# Estimates from a network trained on simulations for materials that may not exist (not first-principles results)

PbTh₂O₆ [P3̄1m]; ML-HSE06, on the structure from B3LYP; HSE06 electronic dielectric constant: 4.7
Au2CdIn2Se5 [C2221]; ML-DFT (r2SCAN); electronic contribution to the dielectric constant from r2SCAN: 7.5